Surrogate-model predictions

ML-estimated r2SCAN+rVV10 predicts that a film of hexagonal CdS(0001)B on orthorhombic Ag₅SbS₄(110) has a work of separation (WoS) of 0.65 J/m^2.

ML-estimated r2SCAN+rVV10 predicts that Pd(111) on lithiophosphate-structured Li₃PO₄(110) (remark: this method failed a lab check: a work of adhesion's change between two substrates) has an interfacial cleavage energy of 0.68 J/m^2.

ML-estimated r2SCAN+rVV10 gives a film of monoclinic CuAl(10-1) on cubic LuMg(110) a work of separation (WoS) of 2.68 J/m^2.

ML-estimated r2SCAN+rVV10 gives a film of hexagonal Zr₅Al₃C(10-10) on orthorhombic SrHfO₃(001) (remark: this method failed a lab check: work of separation) a work of separation (WoS) of 1.8 J/m^2.

ML-estimated r2SCAN+rVV10 gives a film of tetragonal NbP(103) on orthorhombic SrCaSn(100) (remark: this method failed a lab check: work of separation) a work of separation (WoS) of 1.32 J/m^2.

ML-estimated r2SCAN+rVV10 predicts that a film of hexagonal V₂AlC(0001) on tetragonal V₃B₂(100) has a work of separation (WoS) of 5.29 J/m^2.

ML-estimated r2SCAN+rVV10 predicts that I4/m Zr5Te4(100) on Pnma Cr3C(011) has a work of separation (WoS) of 2.12 J/m^2.

ML-estimated r2SCAN+rVV10 predicts that a film of hexagonal Pt₂B(0001) on orthorhombic ZnAs(010) (remark: this method failed a lab check: work of separation) has a work of separation (WoS) of 2.25 J/m^2.

ML-estimated r2SCAN+rVV10 gives P63/mmc Cr2AlC(0001) on Cmcm ZrSi(001) a work of separation (WoS) of 4.23 J/m^2.

ML-estimated r2SCAN+rVV10 predicts that Ba(110) on rutile-structured MgF₂(110) (remark: this method failed a lab check: a work of adhesion's change between two substrates) has an interfacial cleavage energy of 0.57 J/m^2.

ML-estimated r2SCAN+rVV10 gives a film of tetragonal ZrS(001) on tetragonal WSi₂(001) a work of separation (WoS) of 1.58 J/m^2.

ML-estimated r2SCAN+rVV10 predicts that Ima2 Ba2In2O5(100) on P63/mmc LaSeF(10-10) has a work of separation (WoS) of 1.55 J/m^2.

ML-estimated r2SCAN+rVV10 predicts that Fd-3m LaNi2(111) on P-4m2 HgCdTe2(100) [zincblende (110)] (remark: this method failed a lab check: work of separation) has a work of separation (WoS) of 2.03 J/m^2.

ML-estimated r2SCAN+rVV10 predicts that P-3m1 SiTe2(01-11) on Fd-3m LaPt2(100) has a work of separation (WoS) of 2.35 J/m^2.

ML-estimated r2SCAN+rVV10 gives a film of hexagonal Ta₅N₆(0001) on rhombohedral B₆O(10-11) (remark: this method failed a lab check: work of separation) a work of separation (WoS) of 3.34 J/m^2.

ML-estimated r2SCAN+rVV10 gives a film of orthorhombic CaTi₂O₄(001) on tetragonal TiH₂(101) a work of separation (WoS) of 1.6 J/m^2.